Within ML-r²SCAN, tetragonal SrRuO4 (I4_1/amd) is found to have a hole effective mass in the ab plane of 8.2 mₑ. trigonal NaKAg2Te2 (P-3m1) was studied in ML-r2SCAN+rVV10, where its hole effective mass in the ab plane equals 0.274 mₑ.